CrVMo₂O₆ (chromium vanadium molybdenum oxide) in R3, No. 146, T = 300 K by ML-r²SCAN+U -> lattice thermal conductivity κ_pure of isotopically pure material 23.7 W/m-K
Zn₂Ni₃O₈ (zinc nickel oxide) in C2/m, No. 12, T = 300 K by ML-r²SCAN+U -> lattice thermal conductivity κ_pure of isotopically pure material 17.5 W/m-K